{"formula": "hexagonal Bi3GeTi5", "sg": "P63/mcm", "xc": "ML-r²SCAN", "reflectance at a wavelength of 650 nm [%]": 51.4}
{"formula": "Mn4Al8Cu3Mo", "sg": "P4mm", "xc": "ML-r²SCAN", "reflectance at a wavelength of 650 nm [%]": 55.5}
{"formula": "tetragonal Au5InSb", "sg": "P4/mmm", "xc": "ML-r²SCAN", "reflectance at a wavelength of 650 nm [%]": 78.6}
{"formula": "rhombohedral Al4Ni3Pd", "sg": "R3", "xc": "ML-r²SCAN", "reflectance at a wavelength of 650 nm [%]": 50.4}
{"formula": "Ca2W2C3", "sg": "P21/c", "xc": "ML-r²SCAN", "reflectance at a wavelength of 650 nm [%]": 40.9}
{"formula": "cubic PaRh4Sb", "sg": "F-43m", "xc": "ML-r²SCAN", "reflectance at a wavelength of 650 nm [%]": 60.6}
{"formula": "tetragonal Ag3Ca2Ge4Zn", "sg": "P-4m2", "xc": "ML-r²SCAN", "reflectance at a wavelength of 650 nm [%]": 53.5}
{"formula": "orthorhombic Au32Ca16Cu8Ge3Si21", "sg": "F222", "xc": "ML-r²SCAN", "reflectance at a wavelength of 650 nm [%]": 53.5}
{"formula": "hexagonal LuNi2", "sg": "P63/mmc", "xc": "ML-r²SCAN", "reflectance at a wavelength of 650 nm [%]": 61.5}
{"formula": "tetragonal Al5CuPt4", "sg": "P4/mmm", "xc": "ML-r²SCAN", "reflectance at a wavelength of 650 nm [%]": 64.2}
{"formula": "monoclinic Al10Au2Ge4In4Sr5", "sg": "C2/m", "xc": "ML-r²SCAN", "reflectance at a wavelength of 650 nm [%]": 56.4}
{"formula": "rhombohedral Ge2Ir3Zr2", "sg": "R3m", "xc": "ML-r²SCAN", "reflectance at a wavelength of 650 nm [%]": 46.4}
{"formula": "Mg3V4MoRh4", "sg": "P-1", "xc": "ML-r²SCAN", "reflectance at a wavelength of 650 nm [%]": 61.3}
{"formula": "orthorhombic Pt5Sn2", "sg": "Cmcm", "xc": "ML-r²SCAN", "reflectance at a wavelength of 650 nm [%]": 60.2}
{"formula": "La8Mg2P", "sg": "C2/m", "xc": "ML-r²SCAN", "reflectance at a wavelength of 650 nm [%]": 66.1}
{"formula": "tetragonal La9Pt4SiSnSr9", "sg": "I41/amd", "xc": "ML-r²SCAN", "reflectance at a wavelength of 650 nm [%]": 53.7}
{"formula": "tetragonal Ba3Ir8Os4SSi16", "sg": "P-4m2", "xc": "ML-r²SCAN", "reflectance at a wavelength of 650 nm [%]": 40.2}
{"formula": "orthorhombic MgRh2Zr6", "sg": "Immm", "xc": "ML-r²SCAN", "reflectance at a wavelength of 650 nm [%]": 59.8}
{"formula": "Hf4GaTe2Se", "sg": "P-3c1", "xc": "ML-r²SCAN", "reflectance at a wavelength of 650 nm [%]": 46.7}
{"formula": "hexagonal LaLi2MgTl", "sg": "P-62m", "xc": "ML-r²SCAN", "reflectance at a wavelength of 650 nm [%]": 62.4}
{"formula": "Ca2CoGa7", "sg": "P-4m2", "xc": "ML-r²SCAN", "reflectance at a wavelength of 650 nm [%]": 58.0}
{"formula": "AgAuBi", "sg": "P-62m", "xc": "ML-r²SCAN", "reflectance at a wavelength of 650 nm [%]": 66.2}
{"formula": "tetragonal InLa2Mo2", "sg": "P4/mbm", "xc": "ML-r²SCAN", "reflectance at a wavelength of 650 nm [%]": 58.0}
{"formula": "tetragonal Hf2P3Pt7Sc", "sg": "I-4m2", "xc": "ML-r²SCAN", "reflectance at a wavelength of 650 nm [%]": 51.3}
{"formula": "Sm3SrCu4", "sg": "P3m1", "xc": "ML-r2SCAN+rVV10", "reflectance at a wavelength of 650 nm [%]": 63.3}
{"formula": "hexagonal Al6Cd2Sc", "sg": "P6/mmm", "xc": "ML-r²SCAN", "reflectance at a wavelength of 650 nm [%]": 72.7}
{"formula": "Hf2Th", "sg": "Cmcm", "xc": "ML-r²SCAN", "reflectance at a wavelength of 650 nm [%]": 61.8}
{"formula": "cubic GaNp", "sg": "Fm-3m", "xc": "ML-r2SCAN+rVV10", "reflectance at a wavelength of 650 nm [%]": 54.8}
{"formula": "Ca3Pt2Ga7", "sg": "P42/m", "xc": "ML-r²SCAN", "reflectance at a wavelength of 650 nm [%]": 60.3}
{"formula": "orthorhombic Au3Rh2Zn", "sg": "Fddd", "xc": "ML-r²SCAN", "reflectance at a wavelength of 650 nm [%]": 64.4}
{"formula": "rhombohedral Ca3Fe2Pd7", "sg": "R-3m", "xc": "ML-r²SCAN", "reflectance at a wavelength of 650 nm [%]": 60.2}
{"formula": "tetragonal Cu5Pd4", "sg": "I4/mmm", "xc": "ML-r²SCAN", "reflectance at a wavelength of 650 nm [%]": 64.9}